These calculated values have been blurred a little, so none is exact

When Zr substituting for Al and a single Si atom replacing Al on neighbouring sites in wurtzite AlN is calculated with approximate HSE06, the neutral complex dissociation energy is 0.73 eV. When the Si vacancy directly beside substitutional S on the O site in α-quartz SiO2 is calculated with approximate HSE06, the binding energy, neutral complex from neutral partners is 6.76 eV.